{"formula": "BaPdTeO6", "sg": "P-31c", "case": "at 300 K", "xc": "ML-DFT (r2SCAN)", "median free path ℓ of the phonons that carry heat [nm]": 28.0}
{"formula": "Mg7In3Ag3Te12Se", "sg": "P-1, no. 2", "case": "at 300 K", "xc": "ML-r2SCAN+rVV10", "median free path ℓ of the phonons that carry heat [nm]": 76}
{"formula": "K6CoSe4", "sg": "P63mc, no. 186", "case": "at 300 K", "xc": "ML-r2SCAN+rVV10", "median free path ℓ of the phonons that carry heat [nm]": 19.9}
{"formula": "strontium metaniobate", "sg": "C2221, no. 20", "case": "at 300 K", "xc": "ML-DFT (r2SCAN)", "median free path ℓ of the phonons that carry heat [nm]": 19.5}
{"formula": "YGa3N4", "sg": "Cm, no. 8", "case": "at 300 K", "xc": "ML-DFT (r2SCAN)", "median free path ℓ of the phonons that carry heat [nm]": 59}
{"formula": "Co2Ru(CN)6", "sg": "P-31m, no. 162", "case": "at 300 K", "xc": "ML-DFT (r2SCAN)", "median free path ℓ of the phonons that carry heat [nm]": 28.1}
{"formula": "Ag2GaBSe4", "sg": "I-4, no. 82", "case": "at 300 K", "xc": "ML-DFT (r2SCAN)", "median free path ℓ of the phonons that carry heat [nm]": 3.62}
{"formula": "Ba4CoO4S", "sg": "P3m1", "case": "at 300 K", "xc": "ML-DFT (r2SCAN)", "median free path ℓ of the phonons that carry heat [nm]": 15.9}
{"formula": "Ti2PoO6", "sg": "P-1, no. 2", "case": "at 300 K", "xc": "ML-DFT (r2SCAN)", "median free path ℓ of the phonons that carry heat [nm]": 9.2}
{"formula": "BaTa2O6", "sg": "C2/m", "case": "at 300 K", "xc": "ML-DFT (r2SCAN)", "median free path ℓ of the phonons that carry heat [nm]": 17.9}
{"formula": "SbH3SO4F6", "sg": "P-1, no. 2", "case": "at 300 K", "xc": "ML-r2SCAN+rVV10", "median free path ℓ of the phonons that carry heat [nm]": 7.0}
{"formula": "CoGeTeO6", "sg": "P-31c, no. 163", "case": "at 300 K", "xc": "ML-DFT (r2SCAN)", "median free path ℓ of the phonons that carry heat [nm]": 50}
{"formula": "Sr3MgTiN4", "sg": "Pnna, no. 52", "case": "at 300 K", "xc": "ML-DFT (r2SCAN)", "median free path ℓ of the phonons that carry heat [nm]": 31.4}
{"formula": "Pd4AuS", "sg": "C2/c, no. 15", "case": "at 300 K", "xc": "ML-r2SCAN+rVV10", "median free path ℓ of the phonons that carry heat [nm]": 7.2}
{"formula": "CaAlO(BO3)", "sg": "Ccc2, no. 37", "case": "at 300 K", "xc": "ML-DFT (r2SCAN)", "median free path ℓ of the phonons that carry heat [nm]": 24.8}
{"formula": "La8PuCu3Re3NiO24", "sg": "Pmn21, no. 31", "case": "at 300 K", "xc": "ML-DFT (r2SCAN)", "median free path ℓ of the phonons that carry heat [nm]": 29.4}
{"formula": "Rb2Li4O3", "sg": "P-3, no. 147", "case": "at 300 K", "xc": "ML-DFT (r2SCAN)", "median free path ℓ of the phonons that carry heat [nm]": 8.5}
{"formula": "Gd2OSe2", "sg": "Pnma, no. 62", "case": "at 300 K", "xc": "ML-DFT (r2SCAN)", "median free path ℓ of the phonons that carry heat [nm]": 25.4}
{"formula": "Na2U3S8", "sg": "C2/m, no. 12", "case": "at 300 K", "xc": "ML-r2SCAN+rVV10", "median free path ℓ of the phonons that carry heat [nm]": 28.7}
{"formula": "SnMn3Cl8", "sg": "R-3m, no. 166", "case": "at 300 K", "xc": "ML-r2SCAN+U+rVV10", "median free path ℓ of the phonons that carry heat [nm]": 14.8}
{"formula": "Mg2Co3O8", "sg": "P63mc, no. 186", "case": "at 300 K", "xc": "ML-r2SCAN+U", "median free path ℓ of the phonons that carry heat [nm]": 77}
{"formula": "Li16V2N6O5", "sg": "P-1, no. 2", "case": "at 300 K", "xc": "ML-DFT (r2SCAN)", "median free path ℓ of the phonons that carry heat [nm]": 20.4}
{"formula": "ordered Mg0.4Zn0.6Se", "sg": "P-3c1, no. 165", "case": "at 300 K", "xc": "ML-DFT (r2SCAN)", "median free path ℓ of the phonons that carry heat [nm]": 27.3}
{"formula": "neodymium disilicate", "sg": "P41212, no. 92", "case": "at 300 K", "xc": "ML-DFT (r2SCAN)", "median free path ℓ of the phonons that carry heat [nm]": 42}